Calculated results with some random noise added

approximate HSE06 hybrid DFT gives Si on Hf's site next to Si on Hf's site in HfO2 (Pca21) a binding energy of the complex for Fermi level at the conduction band minimum (isolated defects minus complex) of -0.38 eV.